Approximate values from a learned model for materials that may not exist:

At the ML-r2SCAN with HSE06 band edges level, substitutional Li on the Mg site (Li_Mg) in MgSc2Se4 (Fd-3m) (remark: further charges may be stable) shows a transition level above valence band (0/-1) of 0.09 eV. At the ML-DD-RSH-CAM level, Al vacancy in LiMg2AlS4 (I-42m) (remark: further charges may be stable) shows a transition level above valence band (0/-1) of 2.88 eV. According to ML-DD-RSH-CAM, substitutional Mg on the Sc site (Mg_Sc) in YScO3 (Ibca) (remark: further charges may be stable) has a transition level above valence band (0/-1) of 1.98 eV. According to ML-DFT-HSE06, substitutional vanadium on the Rh site in RhSbS3 (Pnma) (remark: further charges may be stable) has a transition level above valence band (0/-1) of 0.78 eV. According to ML-r2SCAN+rVV10 with HSE06 band edges, N on S's site in Sc2GeS5 (Imm2) (remark: further charges may be stable) has a transition level above valence band (0/-1) of 0.39 eV. At the ML-DFT-HSE06 level, a P self-interstitial (P_i) in CaZn2P2 (P-3m1) (remark: further charges may be stable) shows a transition level above valence band (0/-1) of 0.67 eV. At the ML-r2SCAN+rVV10 with HSE06 band edges level, substitutional F on the S site (F_S) in K2Sb2TeS3 (P1) (remark: further charges may be stable) shows a transition level above valence band (0/-1) of 1.19 eV. According to ML-DD-RSH-CAM, Al on Si's site in SiS2 (P21/c) (remark: further charges may be stable) has a transition level above valence band (0/-1) of 1.24 eV.